Estimated by a model fitted to DFT

InP (space group F-43m), Te migration by the vacancy mechanism, zinc-blende, on P's site, paired with a vacancy of P, charge 0; surrogate DFT-r2SCAN; migration barrier 2.45 eV
YOF (space group R-3m), Hf migration by the interstitial mechanism, rhombohedral, charge +2; estimated DFT-r2SCAN; migration barrier 2.13 eV
zinc-blende boron nitride, Be_i diffusion, doubly positive; surrogate DFT-HSE06; migration barrier 1.75 eV
α-quartz silica, Br_i diffusion, singly negative; ML-predicted DFT-HSE06; migration barrier 0.25 eV
rhombohedral lanthanum aluminate, Ge_i diffusion, doubly positive; surrogate DFT-HSE06; migration barrier 1.62 eV
fluorite-type calcium fluoride, migration of the Re_Ca–V_Ca pair, triply positive; surrogate DFT-r2SCAN; migration barrier 3.13 eV
anatase titanium dioxide, Ge_i diffusion, doubly positive; ML-estimated DFT-HSE06; migration barrier 1.02 eV
monoclinic zirconia, Hf_i diffusion, triply positive; ML-DFT-r2SCAN; migration barrier 2.36 eV
α-quartz germanium dioxide, I_i diffusion, singly negative; ML-estimated DFT-HSE06; migration barrier 0.45 eV
fluorite-type cobalt disilicide, migration of the P_Co–V_Co pair; estimated DFT-r2SCAN; migration barrier 3 eV
bixbyite scandium oxide, migration of the Y_Sc–V_Sc pair, triply negative; surrogate DFT-r2SCAN; migration barrier 2.66 eV
bulk 2H-tungsten diselenide, S_i diffusion, doubly negative; ML-DFT-r2SCAN; migration barrier 1.41 eV
GaSb (gallium antimonide), migration of the Cu_Ga–V_Ga pair, singly positive; ML-estimated DFT-HSE06; migration barrier 1.44 eV
hexagonal lanthanum oxide, Ag_i diffusion, doubly positive; ML-estimated DFT-r2SCAN; migration barrier 0.81 eV
zinc-blende ZnS, Se_i diffusion, net charge 0; ML-predicted DFT-r2SCAN; migration barrier 0.72 eV
monoclinic hafnium oxide, migration of the Ba_Hf–V_Hf pair, net charge -6; ML-predicted DFT-r2SCAN; migration barrier 3.18 eV
corundum alumina, migration of the Br_O–V_O pair, triply positive; ML-estimated DFT-r2SCAN; migration barrier 2.41 eV
YF3 (space group Pnma), La migration by the interstitial mechanism, orthorhombic, charge +3; estimated DFT-HSE06; migration barrier 1.97 eV
BAs (space group F-43m), Si migration by the interstitial mechanism, zinc-blende, charge 0; ML-estimated DFT-HSE06; migration barrier 1.31 eV
MgO (magnesium oxide), As_i diffusion, singly positive; surrogate DFT-r2SCAN; migration barrier 0.86 eV
4H-silicon carbide, migration of the Re_C–V_C pair, net charge 0; ML-DFT-HSE06; migration barrier 4.43 eV
ZnSe (zinc selenide), migration of the C_Se–V_Se pair, doubly positive; estimated DFT-r2SCAN; migration barrier 1.71 eV
CdTe (cadmium telluride), migration of the S_Te–V_Te pair, singly positive; ML-predicted DFT-r2SCAN; migration barrier 1.66 eV
cuprite cuprous oxide, K_i diffusion, singly positive; ML-predicted DFT-r2SCAN; migration barrier 0.24 eV